# A fitted model's guesses (not first-principles results)

When Y2W3O12 (P21/c) is calculated with ML-rev-vdW-DF2, the formation energy is -2.74 eV/atom. We ran ML-r2SCAN+rVV10 with HSE06 band edges on TiSi2(111) (Fddd) deposited on InGa3N4(010) [wurtzite (11-20)] (remark: this method failed a lab check) and found that its electron barrier is 0.13 eV.